Learned estimates of DFT results for possibly hypothetical materials:

With ML-r2SCAN+rVV10, we obtain for the Ag (100) (Fm-3m)/Ti2Se (100) (Pnnm) interface a shortest interatomic distance across the interface of 2.60 Å.
Calculations on the Nb5Si3 (110) (I4/mcm)/PoO2 (110) (Fm-3m) interface with ML-r2SCAN+rVV10 yield a shortest interatomic distance across the interface of 1.89 Å.